Estimated by a model fitted to DFT

## rutile germania, K dopant on a Ge site neighboring a Sb dopant on a Ge site
surrogate HSE06 results
remark: shallow levels aren't counted
(1+/2+) double donor level above the valence band: 0.44 eV

## alpha-aluminum oxide in R-3c, W dopant on an Al site neighboring Mn in an interstitial position
ML-estimated HSE06 results
remark: shallow levels aren't counted
(4+/5+) transition level above the valence band: 1.66 eV

## HfO2 (hafnia) in Pca21, C dopant on an O site neighboring F in an interstitial position
ML-HSE06 results
remark: shallow levels aren't counted
(3+/4+) transition level above the valence band: 1.99 eV

## 4H-silicon carbide in P63mc, Fe dopant on a C site neighboring an O dopant on a C site
estimated HSE06 results
remark: shallow levels aren't counted
(1-/0) acceptor level above the valence band: 2.67 eV

## alpha-quartz SiO2 in P3221, Be on Si's site next to F on O's site
ML-estimated HSE06 results
remark: shallow levels aren't counted
(0/1+) donor level above the valence band: 0.77 eV

## cassiterite (tin dioxide), Ga dopant on a Sn site neighboring a Sc dopant on a Sn site
ML-predicted HSE06 results
remark: shallow levels aren't counted
(1-/0) acceptor level above the valence band: 1.06 eV

## zincblende gallium arsenide in F-43m, Be dopant on a Ga site neighboring a Nb dopant on a Ga site
surrogate HSE06 results
remark: shallow levels aren't counted
(0/1+) donor level above the valence band: 0.65 eV

## A-lanthana, As dopant on a La site neighboring a Hf dopant on a La site
ML-HSE06 results
remark: shallow levels aren't counted
(1-/1+) transition level above the valence band: 3.69 eV

## tetragonal SrTiO3 in I4/mcm, Al on Ti's site next to Zr on Sr's site
ML-predicted HSE06 results
remark: shallow levels aren't counted
(1+/3+) transition level above the valence band: 0.36 eV

## wurtzite aluminum nitride in P63mc, Ba dopant on an Al site neighboring a Mg dopant on an Al site
surrogate HSE06 results
remark: shallow levels aren't counted
(0/1+) donor level above the valence band: 0.69 eV

## ordered Hf0.5Zr0.5O2 in Pc, As dopant on a Hf site neighboring an As dopant on a Hf site, ordered alloy structure
ML-estimated HSE06 results
remark: shallow levels aren't counted
(2-/0) transition level above the valence band: 3.57 eV

## baddeleyite (zirconium dioxide), Ba dopant on a Zr site neighboring a Ge dopant on a Zr site
surrogate HSE06 results
remark: shallow levels aren't counted
(4-/2-) transition level above the valence band: 4.3 eV

## diamond (carbon), substitutional H atom neighboring a substitutional Mg atom
ML-HSE06 results
remark: shallow levels aren't counted
(2-/1-) double acceptor level above the valence band: 3.23 eV

## cubic indium(III) oxide, P dopant on an O site neighboring a Sb dopant on an In site
surrogate HSE06 results
remark: shallow levels aren't counted
(3+/5+) transition level above the valence band: 1.1 eV

## diamond cubic silicon in Fd-3m, substitutional Bi atom neighboring Li in an interstitial position
ML-predicted HSE06 results
remark: shallow levels aren't counted
(0/1+) donor level above the valence band: 0.94 eV

## rocksalt magnesium oxide, I dopant on an O site neighboring a Li dopant on a Mg site
ML-predicted HSE06 results
remark: shallow levels aren't counted
(2+/4+) transition level above the valence band: 0.31 eV